At the ML-DFT-r2SCAN level, a neutral Ti vacancy in Zn2Ti3O8 (space group C2/m) (Ti-rich) shows a defect formation enthalpy ΔH_f of 13.24 eV.
According to ML-r2SCAN+rVV10 with HSE06 band edges, monolayer HfSe2 on TiN(100) (remark: this method failed a lab check) has a Schottky barrier height for electrons of 0.14 eV.
At the ML-DFT-HSE06 level, a substitutional C impurity at the Se site in monoclinic barium hexaselenohypodiphosphate (space group No. 14) (remark: further charges may be stable) shows an acceptor ionization energy (0/-) of 1.69 eV.
At the ML-DFT-r2SCAN level, orthorhombic magnesium hydride (space group No. 64) shows an estimated band gap E_g of 4.07 eV.
According to ML-DFT-r2SCAN, tetragonal Ag4 Ga3(001) surface (space group No. 139) has a γ_surf of 0.73 J/m2.
According to ML-DFT-PBEsol, tetragonal C2 Lu3 (space group No. 127) has a K_0 of 105 GPa.
At the ML-DFT-r2SCAN level, melt-quenched amorphous Ga₀.₃₈Se₀.₃₅Ge₀.₂₇ (remark: a learned potential made the glass) shows a zero-frequency dielectric constant of 16.3.
At the ML-DFT-r2SCAN level, trigonal ordered BaSi₂.₂₅Ge₀.₇₅Rh (space group No. 156) shows an electrical resistivity at 300 K of 61 micro-ohm cm.
At the ML-DFT-PBEsol level, rhombohedral Ag9 F19 Sc1 Zr1 (space group No. 148) shows a formation enthalpy of -1.89 eV/atom.
According to ML-DFT-HSE06, the (110) surface of Bi2OS2 (space group Ibam) (from the bulk band edges) has an E_vac − E_VBM of 5.19 eV.
At the ML-r2SCAN+rVV10 level, melt-quenched amorphous Hf₀.₅Ge₀.₂₉Si₀.₂₁O₂ (remark: a learned potential made the glass) shows a Young's modulus of 95 GPa.
According to ML-r2SCAN+rVV10, triclinic Ag15 Cs1 H12 I6 Na2 (space group No. 2) has a m_e* of 0.37 m₀.
According to ML-r2SCAN+rVV10, melt-quenched amorphous Sc₀.₃₆Si₀.₃₅Ba₀.₂₉O₁.₅₃ (remark: a learned potential made the glass) has a formation energy of -3.39 eV/atom.
According to ML-r2SCAN+rVV10, melt-quenched amorphous aluminum boron oxynitride (B/(Al+B) = 0.35, N/(N+O) = 0.27) (remark: a learned potential made the glass) has a Young's modulus of 145 GPa.
According to ML-HSE06 with spin–orbit coupling, the interface of Al₀.₆₂₅In₀.₃₇₅As with Ge₀.₆₈₇₅Si₀.₃₁₂₅ grown on MgS(001) (remark: this method failed a lab check) has a conduction band lineup (Si₀.₃₁₂₅Ge₀.₆₈₇₅ measured from In₀.₃₇₅Al₀.₆₂₅As) of -0.16 eV.
According to ML-DFT-r2SCAN, MoIn on amorphous SiO2 (remark: a learned potential made the glass) has an unrelaxed work of separation of 0.07 J/m2.